Estimates, from a fitted model

Columns: ML-estimated band gap [electron-volts]; ML-estimated volume per atom [Å³]; ML-estimated Debye temperature [K]
Li<sub>2</sub>MgSi<sub>3</sub>Se<sub>8</sub>: 2.98 24 228
CH6GaF4N3: 6.03 9.2 351
Rb<sub>0.2</sub>Cs<sub>0.8</sub>TmS<sub>2</sub>: 3.78 28 244
FePH<sub>2</sub>O<sub>5</sub>: 2.72 9.7 505
hexagonal O<sub>0.1</sub>C<sub>0.9</sub> (P6<sub>3</sub>/mmc): 2.32 9.8 678
Bi0.6Sb1.4Te2S: 0.33 30 182
Fe2P3RhSe12 (P63/m): 1.05 24 191
K<sub>3</sub>Sb<sub>2</sub>Ag<sub>3</sub>: 1.27 31 166